Estimated by a model fitted to DFT

Within estimated r2SCAN+rVV10, the tetragonal WB(001)/CsCl-type YAg(100) interface is found to have a work of separation of 3.69 J/m^2. Within estimated r2SCAN+rVV10, the cubic ZnTe(110)/orthorhombic NiFe2O4(100) [spinel (110)] interface is found to have a work of separation of 1.17 J/m^2.